Crystal & Theory & Remark & Work of separation [J/m²] \\
\hline
tetragonal CuAl$_{2}$ (110)/orthorhombic YGe (001) interface, coincidence cell 3 & ML-r2SCAN+rVV10 & this method failed a lab check & 1.94 \\
cubic LaS (100)/monoclinic LaTaO$_{4}$ (100) interface & ML-r2SCAN+rVV10 & this method failed a lab check & 1.05 \\